Machine-learning estimates.

## Ag3CrO3F3 (R3)
ML-r²SCAN results
Poisson ratio: 0.43

## Mg6PdO8 (Fm-3m, cubic)
ML-r²SCAN results
Poisson ratio: 0.21

## Gd2CdS4 (Fd-3m, cubic)
ML-r2SCAN+rVV10 results
Poisson ratio: 0.35

## Th5Bi (C2/m, monoclinic)
ML-r²SCAN results
Poisson ratio: 0.28

## Sn6Bi7Sb7 (R3m)
ML-r2SCAN+rVV10 results
Poisson ratio: 0.27

## BAu (Fm-3m)
ML-r²SCAN results
Poisson ratio: 0.35

## Ti2V2SiC3 (P63/mmc, hexagonal)
ML-r²SCAN results
Poisson ratio: 0.22

## Ni4CrZn5 (P4/mmm, tetragonal)
ML-r²SCAN results
Poisson ratio: 0.32

## Ca3MgSn4Pt4 (R-3m, rhombohedral)
ML-r²SCAN results
Poisson ratio: 0.35

## C4H8CuO6 (P212121)
ML-r2SCAN+rVV10 results
Poisson ratio: 0.29

## Sc4Ru3Cu (R-3m, rhombohedral)
ML-r²SCAN results
Poisson ratio: 0.31

## CaAl2O4 (I41/amd, tetragonal)
ML-r²SCAN results
Poisson ratio: 0.33